Al0.5625Ga0.4375As/GaAs0.6875Sb0.3125 on GaAs(110) by ML-HSE06 with spin–orbit coupling (remark: this method failed a lab check) -> valence band discontinuity ΔEv (positive if higher in the first layer) -0.83 eV
In0.6875Al0.0625Ga0.25As/In0.5625Ga0.4375As0.875P0.125 on InP(001) by ML-HSE06 with spin–orbit coupling (remark: this method failed a lab check) -> valence band discontinuity ΔEv (positive if higher in the first layer) 0.05 eV
Si/Si0.0625Ge0.84375Sn0.09375 heterostructure grown on Ge(110) by ML-HSE06 with spin–orbit coupling (remark: this method failed a lab check) -> valence band discontinuity ΔEv (positive if higher in the first layer) -0.73 eV
GaSb/In0.5Al0.5As on ZnTe(001) by ML-HSE06 with spin–orbit coupling (remark: this method failed a lab check) -> valence band discontinuity ΔEv (positive if higher in the first layer) 0.79 eV